According to ML-r²SCAN+rVV10, amorphous As68Ca17Sb15 (remark: a learned potential made the glass) has a mass density of 4.7 g cm⁻³.
At the ML-DFT-r2SCAN level, amorphous Al2O3-HfO2 (molar ratio 41.8:58.2) (remark: a learned potential made the glass) shows an ε_s of 13.